Surrogate-model predictions

With ML-DFT (r2SCAN), we obtain for cubic Ca3Y2Si3O12 in No. 230 a modulus of rigidity of 65 GPa.
With ML-DFT (r2SCAN), we obtain for hexagonal TiTaSnC in No. 186 a modulus of rigidity of 88 GPa.
Calculations on orthorhombic BaIn3Sn in No. 44 with ML-DFT (r2SCAN) yield a predicted bandgap of 0.00 eV.
With ML-r2SCAN+rVV10 with HSE06 band edges, we obtain for a film of MnSb (10-10) [P63/mmc] on Ba2ZrS4 (001) [I4/mmm] (remark: this method failed a lab check) an n-SBH of -0.42 eV.
Calculations on monoclinic Zr3Mn3Ga4S15 in No. 14 with ML-r2SCAN+rVV10 yield a m_h of 5.1 m₀.
With ML-DFT (r2SCAN), we obtain for ZrO2 with a crystalline Mo3WN4 metal gate (remark: a learned potential made the glass) an ideal work of separation with unrelaxed surfaces of 2.41 J/m².
Calculations on the ML ZrSe3/Sc (10-10) interface with ML-r2SCAN+rVV10 yield a work of separation without relaxation of 5.63 J/m².
With ML-DFT (r2SCAN), we obtain for palladium in aluminum at 550 K a GB segregation free energy of -0.38 eV.
Calculations on CsKZrSeS2 in P21/m with ML-hybrid DFT (HSE06) yield a predicted bandgap of 2.36 eV.
Calculations on CaHI (2L) with ML-r2SCAN+rVV10 (remark: this method failed a lab check) yield an ideal work of separation of 0.229 J/m².
Calculations on Ba0.5Pb0.5HfO3/PbSnO3 on BaHf0.25Ti0.75O3(001) with an ML model of a dielectric-dependent hybrid + spin-orbit coupling (remark: this method failed a lab check) yield a valence-band offset (Ba0.5Pb0.5HfO3 minus PbSnO3) of 0.05 eV.
Calculations on Ni3Mg2Al in P4/mmm with ML-DFT (r2SCAN) yield a ΔE_f of -0.34 eV per atom.
Calculations on rhombohedral La3Mg15Ta4Si10Rh in No. 160 with ML-DFT (r2SCAN) yield a ΔE_f of -0.33 eV per atom.
With an ML model of a calculation of effective masses (r2SCAN on HSE06's structure, without spin-orbit coupling), we obtain for trigonal RbGaP2S6 in No. 163 an average hole effective mass of 2.45 m₀.
Calculations on tetragonal MnNi2MgSb2(110) in No. 122 with ML-DFT (r2SCAN) yield a surface energy per unit area of 1.18 J/m².
With ML-DFT (r2SCAN), we obtain for Al2O3 with a crystalline Ta3V metal gate, with 4.5 interfacial O atoms per nm² (remark: a learned potential made the glass) an ideal work of separation with unrelaxed surfaces of 2.25 J/m².
With ML-r2SCAN on a learned potential's paths, we obtain for vacancy-mediated In self-diffusion in monoclinic InTaO4 (indium orthotantalate) in No. 13 (ion charge: 3, path: the easiest) a migration barrier of 2.39 eV.
Calculations on SrYbPBr in F-43m with ML-r2SCAN+rVV10 yield a modulus of rigidity of 29.4 GPa.
Calculations on bilayer Ta2SiCl12 with ML-r2SCAN+rVV10 (remark: this method failed a lab check) yield an ideal work of separation of 0.196 J/m².
With ML-r2SCAN with HSE06's shift, we obtain for glassy SiMgON (26.9 at.% Si, 15.8 at.% Mg, 32.7 at.% O and 24.6 at.% N) (remark: a learned potential made the glass; this method failed a lab check) a predicted Tauc gap of 5.05 eV.
Calculations on MgI2 (0001) [P-3m1] on Sr4As2O (001) [I4/mmm] with ML-r2SCAN+rVV10 with HSE06 band edges yield a valence-band offset (MgI2 minus Sr4As2O) of -3.04 eV.
Calculations on P and Nb on each other's sites in NbP in P-6m2 (charge: 0) with ML-DFT (r2SCAN) yield a formation energy of a pair of neighbouring anti-site defects of 7.79 eV.
Calculations on tetragonal Y5AuGe4 in No. 123 with ML-DFT (r2SCAN) yield a predicted bandgap of 0.00 eV.
Calculations on Fd-3m C(110) on Pm-3m BaSnO3(110), fit 3 with ML-r2SCAN+rVV10 (remark: this method failed a lab check) yield a work of separation W_sep of 2.14 J/m².
Calculations on Ia-3 Sc2O3(110) on P63mc ZnO(10-10) with ML-r2SCAN+rVV10 with HSE06 band edges yield a valence-band offset (Sc2O3 minus ZnO) of -0.64 eV.
Calculations on tetragonal PtSe in No. 131 with ML-DFT (r2SCAN) yield an average LTC at 300 K excluding isotope scattering, from r2SCAN Boltzmann transport calculations of 39 W m-1 K-1.
Calculations on Zn0.75Mg0.25S0.125Se0.875/Sn on Ge(110) with ML-HSE06 + spin-orbit coupling (remark: this method failed a lab check) yield a valence-band offset (Zn0.75Mg0.25S0.125Se0.875 minus Sn) of -1.98 eV.
With ML-DFT (r2SCAN), we obtain for monoclinic Pr2Cu10Mo3O22 in No. 15 an average LTC at 300 K excluding isotope scattering, from r2SCAN Boltzmann transport calculations of 1.85 W m-1 K-1.
Calculations on cubic K3TlIn2I6 in No. 217 with ML-r2SCAN+rVV10 yield a m_h of 1.23 m₀.
With ML-r2SCAN on a learned potential's paths, we obtain for O hopping between interstitial positions in tetragonal SrO3 in No. 113 (ion charge: 2, path: the easiest) a migration barrier of 0.70 eV.
Calculations on triclinic CuCo2Mo6S8 in No. 1 with ML-r2SCAN+rVV10 yield a modulus of rigidity of 39.9 GPa.
Calculations on the In2Ge2O5(OH)4 bilayer (space group No. 1) with ML-r2SCAN+rVV10 (remark: this method failed a lab check) yield an ideal work of separation of 0.442 J/m².